Estimates, from a fitted model

# ML-estimated formation enthalpy [eV per atom]; ML-estimated bulk modulus B [GPa]; ML-estimated shear modulus [GPa]
SrBiSe2Cl: -1.41 39.1 18
MgH2SeO5: -1.51 47.9 31
Cr3Mo6HO17: -2.09 182 80
Ho4Fe2TeSe7: -1.53 59 27
EuOF: -3.81 132 56
Ca2TeO: -2.51 58 26
Mn3Al2(CO4)3: -2.24 128 65
Eu2SO4: -2.85 102 44
CuSbS: -0.22 63 26
MnCsAs3S6: -0.58 19.7 11
ZnH2Br2O: -1.10 16.2 9
Sr8O7 [P213]: -2.95 87 49
CdTe3F20: -2.10 14.4 10
Ca6In4Hg3I6O12: -1.94 51 22
Nb3SnTe6: -0.55 57 34
O4K11 [P21/c, no. 14]: -0.97 12.2 3.7
Fe1.92Sn0.08O3: -1.71 203 76
ZnPd3: -0.36 166 49
RbClO2F2: -1.09 13.0 6.0
BrNO: 0.08 8.7 5.5
P4O9: -2.23 33.8 25
Ba3PbSe4Br: -1.84 32.7 18
TiAl2O4: -3.27 190 90
SO: -0.85 9.1 6.5
Rb2Sr4SiO7: -2.91 75 37
Cu2LiO5P: -1.86 77 41
ErMg3SbAs2: -0.87 52 34
LaO3: -2.44 111 44
Mn6O [P-31m, no. 162]: -0.45 122 75
Cs2PbBr6: -1.37 11.2 5.8
PtF2: -1.22 106 24
NbCd1.74Cu0.26: 0.01 113 53